1. a-Fe–Ta–B (74 at.% Fe, 4 at.% Ta and 22 at.% B): ML-r2SCAN (remark: a learned potential made the glass) energy of formation 0.02 eV per atom
2. amorphous Sb79W11P10 oxide: ML-r2SCAN+rVV10 (remark: a learned potential made the glass) energy of formation -1.58 eV per atom